Surrogate-model predictions

Q: What does ML-predicted HSE06 give for the 1NN complex of substitutional C on the Hf site with Co at an interstitial site in HfO2 (Pca21)?
A: The binding energy (positive if they attract) (Fermi level at mid-gap) is 1.76 eV.